Estimates, from a fitted model

For each compound: ML-estimated formation energy [eV/atom]; ML-estimated modulus of rigidity [gigapascals]
intermetallic Ni₃Au, 0.00 63
Fe₀.₄Cr₀.₆C₀.₉₁ (iron chromium carbide), -0.06 148
intermetallic Hf₀.₉₂In₁.₀₈, -0.32 56
HoTa₃O₉ (holmium tantalum oxide), -3.31 93
monoclinic Sn₆N₅ (tin nitride) (C2/m), 0.02 44.2
Mg₀.₉Cu₀.₁O (magnesium copper oxide), -2.86 109
H₃N₃W, -0.15 17.4
EuAl, -0.41 26.2
intermetallic Au₈Co, 0.06 31.3
NdLuO₃ (neodymium lutetium oxide), -3.83 78
cubic Zn₁₇Se₁₅ (zinc selenide) (Pm3̄m), -0.62 34.9
monoclinic Tb₂Se₄O₁₁ (C2/c), -1.89 24.1
CoGaO3, -1.77 101
cubic NbGe₃ (niobium germanide) (Pm3̄m), -0.29 97
Ga2P8Se3F2, -0.65 16.9
TbOF, -4.21 70
GdSi2, -0.61 43.5
intermetallic Hf₆Ag₆Au, -0.20 55
B₂GeO₄, -2.29 67
PtBr₄ (platinum bromide), -0.36 8.5
Ga₄C (gallium carbide), 0.01 53
Sr₃Sb (strontium antimonide), -0.74 15.9
Ba₃Fe₄O₉ (barium iron oxide), -2.32 37.3
Se₃N₂, 0.44 9.1
CrF15Rb4Se2, -2.50 9.7
Ce₃SnO₈ (cerium tin oxide), -3.31 73
Rb3B6BrO10, -2.59 32.8
CuSi, -0.04 60
RbCu₂Se₂ (rubidium copper selenide), -0.62 14.8
Br₂CoNa₂O, -1.50 10.9
intermetallic Y₇Cu₁₀, -0.26 20.9
Co₂O (cobalt oxide), -0.69 45.2